# Estimates from a network trained on simulations for real and hypothetical materials

crystal & space group & theory & hole mass (in the ab plane) [m_e] \\
\hline
CaMn2V2O8 & #142 & ML-r2SCAN+U & 11.8 \\
TlCr(SeO4)2 & #147 & ML-DFT-r2SCAN & 13.0 \\
Rb5FCl4 & #139 & ML-r2SCAN+rVV10 & 3.3 \\
C3H2Te4 & P41212 & ML-r2SCAN+rVV10 & 1.63 \\
Y4Mg2Cu3Ag3Se12 & I-42m & ML-DFT-r2SCAN & 1.06 \\
Ce5H12O4 & #82 & ML-r2SCAN+rVV10 & 16.1 \\
SrPtWO6 & P312 & ML-DFT-r2SCAN & 2.00 \\
CsAgOsO4 & #82 & ML-DFT-r2SCAN & 8.7 \\
Ca2MgSi2O7 & P-421m & ML-DFT-r2SCAN & 8.1 \\
BaGaSiH & #156 & ML-DFT-r2SCAN & 0.295 \\
NaMg2InTe4 & I-42m & ML-r2SCAN+rVV10 & 1.12 \\
PdMo2O8 & #147 & ML-r2SCAN+rVV10 & 3.8 \\
BiSbSeI & R-3m & ML-r2SCAN+rVV10 & 0.81 \\
CdGa4Sb4O & #160 & ML-r2SCAN+rVV10 & 0.228 \\
KNiGaCl6 & P312 & ML-r2SCAN+U+rVV10 & 5.4 \\
Rb2K2HgTe2 & #166 & ML-r2SCAN+rVV10 & 6.8 \\
Mg2Be2AsNO & #194 & ML-r2SCAN+rVV10 & 0.34 \\
Eu3Si6O9N4 & P3 & ML-DFT-r2SCAN & 48 \\
CuAuIn2S4 & #121 & ML-r2SCAN+rVV10 & 0.97 \\
Na2Pb(CO3)2 & R-3 & ML-DFT-r2SCAN & 3.8 \\
SrHBr & P4/nmm & ML-r2SCAN+rVV10 & 1.88 \\
BeInPSe & #160 & ML-r2SCAN+rVV10 & 0.38 \\
RbBiIn2Br6 & #146 & ML-r2SCAN+rVV10 & 4.5 \\
Na2SrSnF8 & #82 & ML-DFT-r2SCAN & 13.5 \\